Rough figures, taken from calculations and perturbed at random

When F on O's site next to interstitial O in α-Al2O3 (R-3c) is calculated with approximate hybrid DFT (HSE06) (remark: F_O–O_i(-1) has rearranged away from the named sites), the complex binding energy (energy released on pairing) for (F_O-Oᵢ) (q = -1) from F_O (q = +1) + Oᵢ (q = -2) is 3.79 eV.

When a complex of an indium dopant on a gallium site and a phosphorus dopant on a nitrogen site (In_Ga–P_N) in GaN is calculated with approximate hybrid DFT (HSE06), the complex binding energy (energy released on pairing) for neutral defects is -0.48 eV.

We ran approximate hybrid DFT (HSE06) on Na on Mg's site next to Sc on Mg's site in MgO (Fm-3m) and found that its complex binding energy (energy released on pairing) for neutral defects is 6.74 eV.

When a complex of an oxygen vacancy defect and hydrogen in an interstitial position (Vac_O–Hᵢ) in A-La₂O₃ is calculated with approximate hybrid DFT (HSE06), the complex binding energy (energy released on pairing) for (Vac_O-Hᵢ) (q = -3) from Vac_O (q = -2) + Hᵢ (q = -1) is 0.18 eV.

When a complex of a calcium dopant on an aluminum site and a germanium dopant on an aluminum site (Ca_Al–Ge_Al) in AlN is calculated with approximate hybrid DFT (HSE06), the complex binding energy (energy released on pairing) for (Ca_Al-Ge_Al) (q = +1) from Ca_Al (q = 0) + Ge_Al (q = +1) is 0.24 eV.

When a complex of an aluminum dopant on a silicon site and a magnesium dopant on a silicon site (Al_Si–Mg_Si) in α-quartz SiO₂ is calculated with approximate hybrid DFT (HSE06), the complex binding energy (energy released on pairing) for (Al_Si-Mg_Si) (q = -2) from Al_Si (q = -1) + Mg_Si (q = -1) is -0.59 eV.

We ran approximate hybrid DFT (HSE06) on a complex of a nitrogen dopant on an oxygen site and a scandium vacancy defect (N_O–Vac_Sc) in cubic Sc₂O₃ and found that its complex binding energy (energy released on pairing) for (N_O-Vac_Sc) (q = +4) from N_O (q = +4) + Vac_Sc (q = 0) is 5.1 eV.

When a complex of a carbon antisite on the silicon site and a nitrogen dopant on a carbon site (C_Si–N_C) in β-SiC is calculated with approximate hybrid DFT (HSE06), the complex binding energy (energy released on pairing) for (C_Si-N_C) (q = +1) from C_Si (q = 0) + N_C (q = +1) is -0.09 eV.

When a complex of a lanthanum dopant on a zirconium site and a titanium dopant on a hafnium site (La_Zr–Ti_Hf) in HfZrO₄ (Pc) (alloy in an ordered configuration) is calculated with approximate hybrid DFT (HSE06), the complex binding energy (energy released on pairing) for (La_Zr-Ti_Hf) (q = -2) from La_Zr (q = -1) + Ti_Hf (q = -1) is -0.32 eV.

We ran approximate hybrid DFT (HSE06) on a complex of an aluminum dopant on a zinc site and a lithium dopant on a zinc site (Al_Zn–Li_Zn) in ZnO (remark: Li_Zn probably holds its hole too weakly here) and found that its complex binding energy (energy released on pairing) for n-type limit, E_F = E_c is 0.79 eV.